Estimates, from a fitted model

For each compound: ML-estimated band gap [eV]; ML-estimated highest Raman-active frequency [cm⁻¹]; ML-estimated formation enthalpy [eV/atom]; ML-estimated shear modulus [GPa]
K<sub>3.5</sub>Na<sub>1.5</sub>Al<sub>3</sub>F<sub>14</sub>: 10.7 670 -3.61 25.3
Sn<sub>0.99</sub>Ge<sub>0.01</sub>Se: 0.9 170 -0.45 19.2
Cu<sub>0.55</sub>Ga<sub>0.9</sub>Ge<sub>0.1</sub>S<sub>2</sub>: 2.3 390 -0.77 31.7
InP<sub>0.95</sub>Sb<sub>0.05</sub>: 1.2 320 -0.33 32.7
Ga<sub>2</sub>I<sub>7</sub>Mn<sub>3</sub>: 2.7 230 -0.65 8.5
FeGa2.9Al0.1: 0.41 350 -0.21 70
Ba<sub>2</sub>As<sub>0.6</sub>P<sub>0.4</sub>SbSe<sub>5</sub> (P2<sub>1</sub>, no. 4): 1.4 370 -1.16 15.3
Fe<sub>1.05</sub>Te<sub>0.25</sub>Se<sub>0.75</sub>: 0.69 270 -0.31 19.6
NbKAs<sub>2</sub>S<sub>6</sub>: 1.8 450 -0.70 12.3
Cs<sub>2</sub>Sn<sub>0.97</sub>Ga<sub>0.06</sub>I<sub>5.94</sub>: 1.2 180 -1.06 5.0
Te<sub>2</sub>Mo<sub>3</sub>Se<sub>7</sub>I<sub>10</sub>: 1.2 330 -0.25 8.2
ZnCd<sub>2</sub>BeSe<sub>4</sub>: 2.5 480 -0.77 24.3
Tl2In0.25GaSb0.75Se4: 1.5 270 -0.49 11.4
La3InO6: 4.4 580 -3.29 47.8
CeTl<sub>2</sub>P<sub>1.97</sub>In<sub>0.03</sub>S<sub>7</sub>: 2.3 610 -0.89 13.9
Sr<sub>2</sub>O<sub>0.06</sub>B<sub>2.94</sub>: 1.3 960 -0.33 43.4